Surrogate-model predictions

{"formula": "AlTaO4(010) (Pbcn) with a Si(111) (Fd-3m) overlayer", "xc": "ML-predicted r²SCAN+rVV10", "work of separation (WoS) [J/m2]": 1.33}